Machine-learning estimates, not calculations

monoclinic HfO2 (P21/c), Ca occupying one Hf site paired with substitutional Re on the Hf site at nearest-neighbour distance by surrogate HSE06 -> defect-pair binding energy for Ca_Hf(-2) + Re_Hf(+2) → Ca_Hf–Re_Hf(0) 1.14 eV
wurtzite GaN (P63mc), Hf on the Ga sublattice next to the Cl interstitial by ML-HSE06 -> complex binding energy, Hf_Ga(+1) + Cl_i(-1) → Hf_Ga–Cl_i(0) 0.99 eV
HfZrO4 (Pc), Ge at a site normally held by Hf and Sc substituting for Hf side by side, an ordered alloy by ML-predicted HSE06 -> binding energy (positive if they attract) (Ge_Hf(-2) + Sc_Hf(-1) → Ge_Hf–Sc_Hf(-3)) -0.14 eV
bulk hexagonal BN, C at a site normally held by B and P on the N sublattice on neighbouring sites by estimated HSE06 -> E_B (neutral) 1.23 eV
c-Si, complex of a Fe interstitial and a Mn interstitial by estimated HSE06 (remark: shallow levels aren't counted) -> +1/0 ionization level above the VBM 1.02 eV
hafnon, HfSiO4, nearest-neighbor pair of Re substituting for Hf and N replacing an O atom by ML-estimated HSE06 (remark: shallow levels aren't counted) -> transition level above valence band (0/-1) 4.7 eV
α-Al2O3 (R-3c), B_Al substitution next to a Lu atom occupying an Al site by ML-predicted HSE06 -> binding energy (attraction positive) for B_Al(-2) + Lu_Al(0) + 2 e⁻ → B_Al–Lu_Al(-4) 1.13 eV
4H-SiC, Si on C's site next to Te on C's site by ML-HSE06 -> binding energy (positive if they attract) (Si_C(0) + Te_C(+2) → Si_C–Te_C(+2)) -0.02 eV
ZrO2 (P21/c), Zn(i)(0), monoclinic by ML-r2SCAN -> diffusion barrier 2.1 eV
β-Ga2O3 (C2/m), one Mn atom in place of a host Ga atom in the first coordination shell of the Na interstitial by ML-HSE06 -> pair binding energy at total charge +2 -0.3 eV
bulk 2H-MoS2, As on Mo's site next to As on S's site by ML-predicted HSE06 -> binding energy (positive if they attract) (between neutral defects) 0.84 eV
Y3Al5O12 (Ia-3d), Cr interstitial carrying total charge +3, garnet by ML-predicted HSE06 -> migration energy 1.08 eV
β-Si3N4, Sb atom at an interstitial site, q = 0 by surrogate HSE06 -> hopping barrier for long-range diffusion 0.18 eV
wurtzite AlN, Ta on Al's site next to interstitial Ni by ML-estimated HSE06 -> binding energy associated with Ta_Al(+2) + Ni_i(+2) → Ta_Al–Ni_i(+4) -2.03 eV
SnO, interstitial As atom [-1], tetragonal by ML-r2SCAN -> migration barrier 0.82 eV
wurtzite ZnO, beryllium at a zinc site next to a selenium atom occupying an oxygen site by ML-estimated HSE06 (remark: shallow levels aren't counted) -> transition level above valence band (+4/+3) 0.04 eV
cubic Y2O3, Sn on the Y site next to a W atom occupying an Y site by surrogate HSE06 (remark: shallow levels aren't counted) -> CBM-referenced depth of ε(-1/-2) 0.57 eV
tetragonal SrTiO3, one Li atom in place of a host Sr atom immediately neighbouring an empty Sr lattice site by ML-HSE06 -> E_B (neutral) 0.45 eV
alpha-quartz SiO<sub>2</sub>, complex of K in an interstitial position and vanadium in an interstitial position by ML-HSE06 (remark: shallow levels aren't counted) -> (0/-1) acceptor level above the valence band 7.38 eV
bixbyite In2O3, sulfur substituting for oxygen next to an extra, interstitial nickel atom by ML-HSE06 (remark: shallow levels aren't counted) -> thermodynamic charge transition level (+1/0) from the valence band 2.38 eV
bixbyite Sc2O3, S_O with a neighbouring V_O in charge state 0 by ML-r2SCAN -> long-range migration barrier 3.05 eV
zinc-blende ZnTe, carbon atom occupying a tellurium site paired with an extra, interstitial oxygen atom by surrogate HSE06 -> equilibrium binding energy at the conduction band's bottom 0.43 eV
crystalline InGaZnO4, with Ga and Zn ordered in rows, complex of substitutional antimony on the zinc sublattice and an indium vacancy by ML-HSE06 (remark: shallow levels aren't counted) -> transition level above valence band (+1/0) 0.8 eV
zinc-blende ZnSe (F-43m), Fe in place of one Zn atom paired with Mn replacing a Zn atom by surrogate HSE06 -> complex binding energy, Fe_Zn(0) + Mn_Zn(-1) → Fe_Zn–Mn_Zn(-1) 0.16 eV
fluorite CeO2, single Sb atom replacing Ce directly beside an extra Ni atom between lattice sites by ML-HSE06 (remark: shallow levels aren't counted) -> location of ε(+3/+2) above the valence band edge 2.02 eV
rutile TiO2, complex of B on the Ti site and W on the Ti site by surrogate HSE06 -> binding energy of the complex formed via B_Ti(-1) + W_Ti(+2) → B_Ti–W_Ti(+1) 0.39 eV
bulk 2H-WS2, La atom occupying a W site next to Zr in place of one W atom by ML-estimated HSE06 -> neutral complex dissociation energy 0.94 eV
ZB GaAs, nearest-neighbour pair of Al at a site normally held by Ga and substitutional Br on the As site by ML-estimated HSE06 (remark: shallow levels aren't counted) -> transition level above valence band (+2/0) 0.98 eV